Learned estimates of DFT results for materials that may not exist (not simulated directly):

trigonal ZnMg2K3F9 (P-3m1); ML-r²SCAN+U; electron mass (in the ab plane): 0.56 m_e
triclinic AuNd2P2O (P-1), 300 K; ML-r2SCAN meta-GGA; tunnelling percent of conductivity: 4.7
Ca2Cu10B4Ru4Rh11 (P4/mmm); ML-r2SCAN meta-GGA; Curie Weiss temperature: 224 K
tetragonal Cd2Dy2GeO7 (P-421m); ML-r2SCAN meta-GGA (remark: 4f levels left out); estimated least direct gap slope with log volume: -2.04 eV